ML-DD-RSH-CAM predicts that a Te-on-Mg antisite defect (Te_Mg) in BeMgTe2C4 (I-4) (remark: further charges may be stable) has an ε(+1/0) − Ev of 1.45 eV.

ML-r2SCAN+rVV10 gives an Ag(100) contact to single-layer GaTe a Wad (unrelaxed) of 0.63 J m⁻².